interface of La0.5Y0.5Al0.5Sc0.5O3 with SrTiO3, (001) orientation, at the in-plane lattice constant of GdScO3
functional: an ML model of a dielectric-dependent hybrid+SOC
remark: this method failed a lab check
conduction band lineup (second layer measured from the first layer): -2.78 eV

(201) La2O5Sn surface in Pnma, from the bulk band edges
functional: ML-DFT-HSE06
IP: 6.67 eV

interface of AlAsP (P content 50%) with In0.125Ga0.875As0.75Sb0.25, (001) orientation, at the in-plane lattice constant of AlAs0.5P0.5
functional: ML-HSE06+SOC
remark: this method failed a lab check
conduction band lineup (second layer measured from the first layer): 0.14 eV

Fm-3m YN (100) on a R-3m KLuS2 (0001) substrate, lattice match 2
functional: ML-r2SCAN+rVV10 with HSE06 band edges
valence band lineup (film measured from the substrate): -0.74 eV

InGaAs2 (110) covered by Nb3Sn
functional: ML-DFT-r2SCAN
areal energy density of the interface: 0.54 J/m²

W2MgCl10 bilayer
functional: ML-r2SCAN+rVV10
remark: this method failed a lab check
separation energy per unit area: 0.215 J/m²

BiCdO6Sr2 in P21/c
functional: ML-DFT-HSE06
predicted band gap E_g: 0.00 eV

Al2La6Pd in P-62m
functional: ML-DFT-r2SCAN
formation energy from the elements: -0.37 eV per atom

AgF24FrNa6Zn8 in R3
functional: ML-DFT-HSE06
predicted band gap E_g: 4.76 eV

Hf0.61Nb0.21Zr0.18O2.105 glass
functional: ML-r2SCAN with HSE06's shift
remark: a learned potential made the glass; this method failed a lab check
predicted Tauc-plot optical bandgap: 4.41 eV

CaFe2LiP2 in P-3m1
functional: ML-DFT-r2SCAN
predicted band gap E_g: 0.00 eV

FeBiNO in Cmmm
functional: ML-DFT-PBEsol
predicted band gap E_g: 0.00 eV

Zn (0001)/SnO2-terminated BaSnO3 (001) (cubic perovskite structure)
functional: ML-r2SCAN+rVV10
remark: this method failed a lab check
interface separation energy: 1.07 J/m²

bismuth(III) selenide in P21/c, interchange of one Bi atom and one Se atom, charge: 0
functional: ML-r2SCAN+rVV10
formation energy of a close antisite pair: 1.97 eV

SmAgTiO4 in P-421m
functional: ML-DFT-HSE06
high-frequency dielectric constant: 4.66

interface of In0.0625Al0.125Ga0.8125As0.75P0.25 with GaAsSb (Sb content 18.75%), (110) orientation, at the in-plane lattice constant of Al0.75Ga0.25P
functional: ML-HSE06+SOC
remark: this method failed a lab check
valence band lineup (first layer measured from the second layer): -0.53 eV

Y2TeCl3 in C2/m
functional: ML-r2SCAN+rVV10
conduction-band effective mass: 1.31 m₀

AgSi3Sr2 in P-4
functional: ML-DFT-r2SCAN
predicted band gap E_g: 0.00 eV

LaOsSc in Pmm2
functional: ML-DFT-r2SCAN
bulk modulus K: 73 GPa

interface of SrZrO3 with Y0.5Bi0.5ScO3, (001) orientation, at the in-plane lattice constant of SrZr0.25Hf0.75O3
functional: an ML model of a dielectric-dependent hybrid+SOC
remark: this method failed a lab check
valence band lineup (first layer measured from the second layer): -1.27 eV

In2O3 in Pna21, Cl on O's site
functional: ML-r2SCAN with HSE06 band edges
remark: further charges may be stable
(+1/0) donor level above the valence band: 2.44 eV

interface of β-Al1.25In0.25Ga0.5O3 with β-(Al0.25Ga0.75)2O3, (−201) orientation, at the in-plane lattice constant of β-Al0.25Ga1.75O3
functional: an ML model of a dielectric-dependent hybrid+SOC
remark: this method failed a lab check
valence band lineup (first layer measured from the second layer): -0.07 eV

B7Na3O12 in P-1
functional: ML-DFT-HSE06
remark: without LO-TO splitting
top zone-centre optical mode: 1563 1/cm

NTiY2 in Immm
functional: ML-DFT-r2SCAN
predicted band gap E_g: 0.00 eV

(100) C14H17N3S surface in P-1, from the bulk band edges
functional: ML-DFT-HSE06
IP: 5.50 eV

Ca4Nb2O9 in P63/m, nitrogen substituting for oxygen (NO)
functional: ML-r2SCAN with HSE06 band edges
remark: further charges may be stable
(+1/0) donor level above the valence band: 1.82 eV

Cs2O7Rb2V2 in C2/m
functional: ML-r2SCAN, quasi-harmonic to first order
r²SCAN orientation-averaged coefficient of linear thermal expansion at room temperature: 21.7 ×10⁻⁶ K⁻¹

(100) B3HfV surface in Cmcm
functional: ML-DFT-r2SCAN
surface energy: 3.59 J/m²

Li2GaAlO4 in Pmn21, interstitial Zn
functional: an ML model of the study of a defect (r2SCAN, against HSE06's band edges, with one trapped carrier's self-interaction removed)
remark: further charges may be stable
energy of formation of the defect with the Fermi energy at the gap centre, in the growth limit that favours it: 2.27 eV

Si0.25Ge0.75/Si0.65625Ge0.34375 on Si0.25Ge0.75(001)
functional: ML-HSE06+SOC
remark: this method failed a lab check
valence band lineup (first layer measured from the second layer): 0.23 eV

MnO2Sr in Pmmn
functional: ML-r2SCAN+U
remark: without LO-TO splitting
top zone-centre optical mode: 502 1/cm

crystalline Ti3PbC4/a-Al2O3, with 7 interfacial O atoms per nm²
functional: ML-DFT-r2SCAN
remark: a learned potential made the glass; this method failed a lab check
effective work function: 4.45 eV